Estimated by a model fitted to DFT

ML-predicted HSE06 run on ferroelectric orthorhombic HfO2, C on the O sublattice adjacent to substitutional K on the Hf site (remark: shallow levels aren't counted) finished: E(-3/-5) − E_VBM = 4.27 eV
estimated HSE06 run on β-Ga2O3, substitutional Sc on the Ga site paired with O occupying one Ga site at nearest-neighbour distance (remark: shallow levels aren't counted) finished: +2/+1 ionization level above the VBM = 0.94 eV
ML-HSE06 run on crystalline InGaZnO4, with Ga and Zn ordered in rows, interstitial oxygen beside silicon in place of one gallium atom (remark: shallow levels aren't counted) finished: transition level for +1/-1 relative to the VBM = 2.4 eV
surrogate HSE06 run on 4H-SiC, F_C-Ga_C pair (remark: shallow levels aren't counted) finished: transition level above valence band (0/-1) = 3.11 eV
ML-HSE06 run on wurtzite AlN, single C atom replacing Al directly beside Hf occupying one Al site (remark: shallow levels aren't counted) finished: energy of the +1/0 transition above the valence band top = 3.3 eV
ML-HSE06 run on silicon, S substituting for Si paired with a Li atom at an interstitial site (remark: shallow levels aren't counted) finished: position of the +2/+1 level above the VBM = 0.06 eV
ML-predicted HSE06 run on zinc-blende SiGe [F-43m], B at a Ge site paired with substitutional Ca on the Ge sublattice, an ordered alloy (remark: shallow levels aren't counted) finished: ε(-2/-3) referenced to the valence band edge = 1 eV
ML-predicted HSE06 run on wurtzite BeO, Ca at a site normally held by Be in the first coordination shell of an extra Cu atom between lattice sites (remark: shallow levels aren't counted) finished: +1/-1 thermodynamic level (from VBM) = 7.18 eV
ML-HSE06 run on zinc-blende GaAs, nearest-neighbor pair of a K_Ga substitution and Ge at a Ga site (remark: shallow levels aren't counted) finished: 0/-1 level, VBM-referenced = 0.33 eV
estimated HSE06 run on ZB InP, Mo_In-V_P pair (remark: shallow levels aren't counted) finished: transition level above valence band (+2/+1) = 0.63 eV
ML-estimated HSE06 run on 2H-MoS2 [P63/mmc], nearest-neighbor pair of Re in place of one Mo atom and Re in place of one Mo atom (remark: shallow levels aren't counted) finished: ε(+2/+1) above the valence band maximum = 0.43 eV
ML-estimated HSE06 run on HfZrO4 [Pc], complex of a single Mg atom replacing Zr and a single Al atom replacing Zr at nearest-neighbour separation, an ordered alloy (remark: shallow levels aren't counted) finished: location of ε(+1/0) above the valence band edge = 0.7 eV